# Properties predicted by machine learning

Compound & Symmetry & Case & Method & Remark & Result \\
\hline
Ni$_9$InGe$_2$ & P$\bar{6}$m2 & migration of the In vacancy, path: the easiest & ML-r²SCAN on a learned potential's paths & - & diffusion energy barrier 1.26 eV \\
Pd(111)/B-terminated CuAl2-type Ta$_2$B(001) interface & - & - & ML-r²SCAN+rVV10 & this method failed a lab check & work of separation W$_{sep}$ 4.74 J m⁻² \\
Mg$_{14}$ZrSn & Amm2 & - & ML-r2SCAN & - & plasma energy ħω_p 3.87 eV \\
face-centered cubic Rh(110) deposited on rhombohedral PdCoO$_2$(0001), lattice match 4 & - & - & ML-r²SCAN+rVV10 & this method failed a lab check & work of separation W$_{sep}$ 4.84 J m⁻² \\
non-crystalline 53.3HfO$_2$-21.2La$_2$O$_3$-25.5ZrO$_2$ (mol%) & - & - & ML-r²SCAN with HSE06's shift & a learned potential made the glass; this method failed a lab check & estimated optical band gap (Tauc) 5.34 eV \\
BaCaOsO$_6$ & P312 & Se-on-O substitution & ML-r²SCAN with HSE06 band edges & further charges may be stable & (1−/0) defect level above the top of the valence band 2.38 eV \\
LaScO$_3$/Y$_{0.5}$Bi$_{0.5}$Al$_{0.25}$Sc$_{0.75}$O$_3$ on a (001) K$_{0.5}$Ag$_{0.5}$TaO$_3$ substrate & - & - & an ML model of a dielectric-dependent hybrid+SOC & this method failed a lab check & ΔE$_c$ (Y$_{0.5}$Bi$_{0.5}$Al$_{0.25}$Sc$_{0.75}$O$_3$ relative to LaScO$_3$) -1.16 eV \\
Cr(110)/rutile-type SnO$_2$(100) interface & - & - & ML-r²SCAN+rVV10 with HSE06 band edges & - & Schottky barrier to the conduction band -0.54 eV \\
HfZrCuPt$_5$ & Pca2$_1$ & - & ML-r2SCAN & - & resistivity ρ at 300 K 14.4 micro-ohm cm \\
Ta$_{30}$Cu$_3$Pt$_2$W$_{25}$ & Immm & - & ML-r2SCAN & - & plasma energy ħω_p 3.99 eV \\
amorphous Al40Mo33Hf17Zr10 oxynitride with 50% N & - & - & ML-r²SCAN+rVV10 & a learned potential made the glass & E-modulus 156 GPa \\
CaGa$_2$O$_4$ & Cmcm & single Ca ↔ Ga site swap, charge: 0 & ML-r2SCAN & - & formation energy of a close antisite pair 1.84 eV \\
amorphous SiO$_2$/HfO$_2$ with a mixed-oxide dipole layer (50% Lu, 50% Sn) & - & - & ML-r2SCAN & a learned potential made the glass; this method failed a lab check; the HfO2 is largely crystalline & threshold-voltage change (ΔV$_{TH}$) -0.131 V \\
La$_5$RePb$_3$Cl$_5$O$_{10}$ & Ama2 & - & ML-r²SCAN+rVV10 & - & shear modulus of elasticity 33.9 GPa \\
Zr2NbTl & P4/mmm & (110) surface & ML-r2SCAN & - & surface formation energy 1.60 J m⁻² \\
RhInSn (301) surface & I4/mmm & - & ML-r2SCAN & - & surface formation energy 0.92 J m⁻² \\
non-crystalline 81.1TiO$_2$-11.1Nb$_2$O$_5$-7.8SiO$_2$ (mol%) & - & - & ML-r2SCAN & a learned potential made the glass & DC dielectric constant 26.4 \\
antifluorite K$_2$S(110) deposited on MgCu2-type ScNi$_2$(111) & - & - & ML-r²SCAN+rVV10 & this method failed a lab check & work of separation W$_{sep}$ 1.37 J m⁻² \\
Rb$_3$AgSb$_4$ & Pmmn & - & ML-r2SCAN & - & ion-clamped dielectric constant 8.1 \\
Ag$_2$MgIn$_2$S$_5$ & C222$_1$ & - & ML-HSE06 & - & formation energy from the elements -0.76 eV per atom \\
Mg$_2$Ir$_3$Ge$_5$ & Ibam & - & ML-r2SCAN & - & plasma energy ħω_p 2.63 eV \\
non-crystalline 79.8SiO$_2$-16.6GeO$_2$-3.6Ta$_2$O$_5$ (mol%) & - & - & ML-r²SCAN with HSE06's shift & a learned potential made the glass; this method failed a lab check & estimated optical band gap (Tauc) 6.05 eV \\
LaMgAgP$_2$ & P3m1 & - & ML-HSE06 & - & estimated band gap E$_g$ 1.43 eV \\
amorphous Al69Si31 oxynitride with 52% N & - & - & ML-r²SCAN with HSE06's shift & a learned potential made the glass; this method failed a lab check & estimated optical band gap (Tauc) 4.69 eV \\